Learned estimates of DFT results for possibly hypothetical materials (not simulated directly).

| compound | space group | functional | ε_inf |
|---|---|---|---|
| Co4CaAsO9 | C2/c | ML-r2SCAN | 6.1 |
| Mg3Rb4F10 | Cmce | ML-r2SCAN | 2.0 |